Estimates, from a fitted model

Columns: ML-estimated electronic dielectric constant; ML-estimated incompressibility [GPa]; ML-estimated atomic volume Ω [Å³/atom]; ML-estimated linear thermal expansion coefficient [10⁻⁶/K]
EuSmO₃: 4.28 140 14.67 8.5
PdFe₄Na₂Ba₂S₁₀: 6.7 39 22.5 17.0
ReH₈N₂Cl₆ (P4/mnc, no. 128): 3.21 15 14.25 27.8
Fe2IrBr4Cl6: 4.79 13 26.8 24.3
BH₄C₃O₅: 2.41 14 9.86 29.7
ordered GaSb₀.₇₅As₀.₂₅: 13.7 60 26.9 6.6
FeGaSm₃Te₇: 10.3 44 29.0 12.6
CuGeSe2: 11.2 56 22.3 10.0
CeMg4As12: 13.7 52 22.4 11.2
Nb₃SO₆: 6.3 120 13.90 5.9
ZrYb₂S₂O₉: 3.22 79 13.19 8.7
ErGaO3: 3.68 190 11.82 8.6
PdNiSO6: 4.41 80 11.31 11.1
Sn₂Sr₅F₁₈: 2.11 60 14.19 17.0
HO₂: 2.57 10 10.24 34.3
MgLiF₃: 1.89 90 9.81 20.2
V3Ag7AsIr3Se18: 11.2 40 22.6 13.7
SmF2: 3.20 79 15.38 15.6
Pb0.95Mg0.05O: 6.2 29 19.28 18.4
Al₀.₆₂₇₂La₀.₀₁₂₈In₀.₁₃Ga₀.₂₃N: 4.63 180 11.39 4.5
AlAs₀.₃₁Sb₀.₆₉: 9.5 62 26.8 4.4
rubidium strontium fluoride: 1.96 43 20.1 22.0
Li₀.₄Sn₀.₆S: 8.9 36 21.5 17.7
Dy1.5Pr0.5Ti2O7: 5.1 200 11.99 9.4